Values estimated by a neural network for materials that may not exist:

compound & symmetry & functional & remark & predicted electronic band gap [eV] \\
\hline
Ca3WO6 & C2/m & ML-DD-r2SCANH with spin-orbit coupling & - & 5.6 \\
C11H14O8 & P21, No. 4 & ML-DFT-HSE06 & - & 5.5 \\
cesium terbium sulfide (CsTbS2) & P63/mmc, No. 194 & ML-DD-r2SCANH & 4f levels left out & 3.8 \\
Sr5YSb2AuSe4 & P2 & ML-DFT-HSE06 & - & 0.9 \\
Ba18Bi3Cu3Sb2Se4 & Amm2, No. 38 & ML-DFT-HSE06 & - & 0.1 \\
Cd7Mg8S4Se12Zn & P1, No. 1 & ML-HSEsol & - & 2.6 \\
Ca6CuNi2O18ReW2 & P-1, No. 2 & ML-DD-RSH-CAM with spin-orbit coupling & - & 2.4 \\
Al2N2Na2O2Ra & P42/m, No. 84 & ML-DFT-HSE06 & - & 3.1 \\
PbSi4Te4Se & P21 & ML-DFT-HSE06 & - & 1.2 \\
K4O4STe & P213, No. 198 & ML-DD-RSH-CAM with spin-orbit coupling & - & 5.7 \\
C13H14O3S2 & P21, No. 4 & ML-DFT-HSE06 & - & 4.1 \\
Ca4Ga3S9Si2Te2 & P-3m1, No. 164 & ML-DD-RSH-CAM with spin-orbit coupling & - & 1.7 \\
PdAlTe4 & C2/m & ML-DFT-HSE06 & - & 0.0 \\
Rb4CaCdS4 & P21/c & ML-DFT-HSE06 & - & 3.2 \\
AgCaCdGaPo4 & I-4, No. 82 & ML-HSE06+D3 & - & 0.7 \\
francium beryllium indium fluoride (FrBe2InF8) & C2/m, No. 12 & ML-DFT-HSE06 & - & 7.4 \\
F6NSc4 & R3, No. 146 & ML-DFT-HSE06 & - & 0.2 \\
bismuth palladium selenide (BiPdSe) & F-43m, No. 216 & ML-DFT-HSE06 & - & 0.0 \\
LiFe2ScS4 & P-3m1 & ML-DFT-HSE06 & - & 2.0 \\
O40SnTe3Zr16 & P1, No. 1 & ML-DFT-HSE06 & - & 4.0 \\
B6Be2O11 & P1, No. 1 & ML-DFT-HSE06 & - & 9.4 \\
MnGeAsO & P4/nmm & ML-DFT-HSE06 & - & 0.0 \\
HfCu2Zn2 intermetallic & Cmcm, No. 63 & ML-DFT-HSE06 & - & 0.0 \\
Pb2GeS3 & Imm2 & ML-DFT-HSE06 & - & 0.4 \\
AsK3PRb3 & Pnnm, No. 58 & ML-HSE06+D3 & - & 0.7 \\
Au2Nb14OS16 & P3m1, No. 156 & ML-DFT-HSE06 & - & 0.0 \\
WO2(SeO3) & Cc & ML-DFT-HSE06 & - & 3.6 \\
indium gallium telluride (InGa3Te4) & Pm, No. 6 & ML-DFT-HSE06 & - & 1.3 \\
FKO4SeSn & Pmm2, No. 25 & ML-PBE0 & - & 5.4 \\
radium tantalum nitride (Ra2TaN3) & Cmce, No. 64 & ML-DFT-HSE06 & - & 2.8 \\
K2CdSiO4 & I-42m & ML-DFT-HSE06 & - & 4.2 \\
lithium cerium germanide (Li4Ce3Ge4) & Immm, No. 71 & ML-DFT-HSE06 & - & 0.0 \\